| Compound | Space group | Functional | States at Fermi level [per eV per atom] |
|---|---|---|---|
| Zn10CdSi8Ir5 | I-4m2 | ML-r2SCAN meta-GGA | 0.222 |
| Zr6Pd7Al16 | Fm-3m | ML-r²SCAN+rVV10 | 0.263 |